Q: What does ML-r2SCAN meta-GGA give for the MoRh/a-Al2O3 interface, with 2 interfacial O atoms per nm² (remark: a learned potential made the glass; this method failed a lab check)?
A: The effective work function is 4.62 eV.

Task: estimate the ML-r2SCAN meta-GGA result for glassy Mg0.56Si0.44O1.44 (remark: a learned potential made the glass).
Answer: static dielectric constant 7.46